Estimated by a model fitted to DFT

Formula; Functional; Remark; Ideal work of separation [J/m^2]
Fm-3m Pt(111) on Fd-3m LaNi2(110); surrogate r2SCAN+rVV10; -; 4.17
film of B2 PrMg(100) on D022 NbGa3(101); surrogate r2SCAN+rVV10; -; 2.87
film of tetragonal Pb2ZrTiO6(110) [perovskite (100)] on orthorhombic CsPbBr3(010); surrogate r2SCAN+rVV10; -; 0.94
R32 Ni3Se2(11-20) on P3m1 CuScS2(11-20); surrogate r2SCAN+rVV10; this method failed a lab check: work of separation; 1.69